Estimates, from a fitted model

Each compound, then its ML-estimated bulk modulus [GPa]
C2K2MnO6: 58
HHoO2: 110
O9PbReSr2Tc2: 130
O6PSr2Y: 140
Na2Ti6O15: 120
LiBiTe2 (I-42d): 29
OPdPr: 120
europium hafnate: 180